- hexagonal Be10Hg10Mg3S26Zn3 (space group No. 173): ML-DFT (r2SCAN) ε_∞ 6.09
- monoclinic B2CrH24Mo6N2 (space group No. 15): ML-r2SCAN+rVV10 bulk modulus B 42.9 GPa
- tetragonal BeNiO2 (space group No. 122): ML-HSE06, on the structure from r2SCAN HSE06 electronic dielectric constant 3.87
- Rh with Mn in solid solution (750 K): ML-DFT (r2SCAN) grain-boundary segregation free energy ΔG_seg -0.13 eV